Machine-learning estimates, not calculations

ML-r2SCAN run on GeO2 (P42/mnm), interstitial B diffusion, rutile, charge +1 finished: rate-limiting migration barrier = 1.5 eV
ML-r2SCAN run on ZnTe, diffusing Co interstitials with charge 0, zinc-blende finished: diffusion barrier = 0.25 eV